| Formula | Theory | Result |
|---|---|---|
| Fm-3m Ar(110) on I-42d CuInSe2(110) | ML-r²SCAN+rVV10 with HSE06 band edges | valence band discontinuity ΔE_v (positive if higher in Ar) -5.71 eV |
| Mg2Si(110) with a tetragonal GeO2(100) overlayer | ML-r²SCAN+rVV10 with HSE06 band edges | valence band discontinuity ΔE_v (positive if higher in GeO2) -3.52 eV |